Estimates, from a fitted model

Columns: ML-estimated volume per atom [Å³]; ML-estimated Debye characteristic temperature [K]; ML-estimated highest phonon frequency [cm^-1]
HMnO10P3Rb = 13.6 372 1716
Ce3Co3Sn4 = 22 251 242
HoNaO3 = 13.3 370 772
Cs2Rb2S4Ti [P42/mcm, No. 132] = 35 155 426
PH11C2.7Se0.3NClO = 10.0 291 3217
KZrSe2 = 25 250 241
Al4Mo3 = 15.1 492 432
Be3Er2P4S16 = 22 282 684
PrMnH3TeO7 = 11.1 382 1985
CuHO9P3 = 11.6 411 2175
Nb2O9S2 [P41212, No. 92] = 14.0 364 1136
Cu4P2S7 = 18.6 305 553
FeMo2NdO8 = 14.5 350 903
La6Sn4P3Rh3 = 24 254 306
AlAs2FeH5NO9 = 10.3 420 2250
CoI2O12Sb2Y6 = 16.4 320 706